Machine-learning estimates, not calculations

Calculations on Fm-3m HfN(100) on Im-3m Li(110) with surrogate r²SCAN+rVV10 yield a separation work of 1.46 J m-2.